Neither calculated nor measured, every value below is a machine-learned model's estimate of what the named method would find. Some random noise has been added.

Entry for the Sc_W substitutional defect with a single Ni adatom as its nearest neighbour in monolayer WSe2: ML-predicted HSE06 pair stabilization energy (energy saved by combining two neutral defects into a neutral complex) = about 2.2 eV.
Our ML-predicted HSE06 estimate of the pair binding strength (energy by which the neutral pair lies below its separate neutral constituents) for S substituting for Te paired with Sc substituting for Cd at nearest-neighbour distance in zinc-blende CdTe is 0.8 eV.
Question: For the Sc_Be substitutional defect next to Mg occupying one Be site in BeO, what is the binding energy (energy released when two neutral defects form a neutral pair) in ML-predicted HSE06? Answer: about 0.58 eV.
We consider the first-neighbour pair formed by the B interstitial and an extra Co atom between lattice sites in LaAlO3 (R-3c), for which the ML-predicted HSE06 binding energy (separated minus paired, all defects neutral) is 1.33 eV.
Applied to a pair of adjacent defects in monolayer MoS2 comprising As occupying one Mo site and one Ba atom in place of a host Mo atom, ML-predicted HSE06 gives the neutral-state binding energy as 0.96 eV.
The ML-predicted HSE06 value of the pair binding strength (energy by which the neutral pair lies below its separate neutral constituents) for Sc2O3 with an interstitial N atom sitting right next to an extra Zn atom between lattice sites is 4.7 eV.
For the defect-pair binding energy (all species neutral, positive for attraction) of the Y_Si substitutional defect adjacent to the Se-on-O substitution in SiO2 (P3221), ML-predicted HSE06 yields 1.2 eV.
Going by ML-predicted HSE06, the pair dissociation energy (energy needed to split the neutral pair into isolated neutral defects) for the 1NN complex of Ge substituting for Sn with the Al interstitial in SnO2 (P42/mnm) should be about 1.5 eV.
Within the ML-predicted HSE06 approximation, the association energy (energy released on pairing, with all species neutral) for a defect pair in rhombohedral LaAlO3 with an interstitial Cu atom next to Li at an interstitial site takes the value about 1.2 eV.
The defect-pair binding energy (all species neutral, positive for attraction) that ML-predicted HSE06 assigns to Zn at a site normally held by Si paired with an extra Cu atom between lattice sites at nearest-neighbour distance in α-quartz SiO2 is 7.0 eV.
As for a vacant Mo site and an adsorbed O atom in adjacent positions in the monolayer MoTe2 lattice, the neutral binding energy (referenced to the two isolated neutral defects, positive if pairing is favoured) with ML-predicted HSE06 comes out at 0.9 eV.
In the ML-predicted HSE06 description of a single W interstitial directly beside interstitial C in cuprite Cu2O, the binding energy (energy released when two neutral defects form a neutral pair) is about 3.1 eV.
Density functional theory with ML-predicted HSE06 puts the binding energy (cost of moving the two defects far apart, all species neutral) for the nearest-neighbour configuration of an adsorbed B atom and Bi on the S sublattice in monolayer WS2 at about 2.0 eV.
The ML-predicted HSE06 prediction for the neutral binding energy (referenced to the two isolated neutral defects, positive if pairing is favoured) of the 1NN complex of substitutional P on the O site with a vacancy left by a missing O atom in α-Al2O3 is 3.73 eV.
Applied to an added S atom on top of the layer in the first coordination shell of Pt substituting for Mo in monolayer MoS2, ML-predicted HSE06 gives the neutral-pair binding energy (positive when the pair is more stable than its separate neutral parts) as 1.2 eV.
